Surrogate-model predictions

1. Ir (001)/CaMoO4 (001): ML-estimated r2SCAN+rVV10 (remark: this method failed a lab check: a work of adhesion's change between two substrates) work of separation W_sep 1.18 J/m²
2. Cmcm SnSe(010) on P42/mnm ZnSb2O6(100): ML-estimated r2SCAN+rVV10 work of separation W_sep 0.73 J/m²
3. NiMnSb (111) [F-43m]/MoS2 (0001) [P63/mmc]: ML-estimated r2SCAN+rVV10 (remark: this method failed a lab check: work of separation) work of separation W_sep 1.12 J/m²
4. LiZn (100) [Fd-3m]/Hf2Si (001) [I4/mcm]: ML-estimated r2SCAN+rVV10 work of separation W_sep 2.65 J/m²